crystal & symmetry & method & result \\
\hline
orthorhombic Rh2MgCP & Cmcm, orthorhombic & ML-r²SCAN & shear elastic modulus 53 GPa \\
vanadium nitride (100)/ML platinum diselenide contact & - & ML-r2SCAN+rVV10 & unrelaxed separation energy per unit area 0.81 J m-2 \\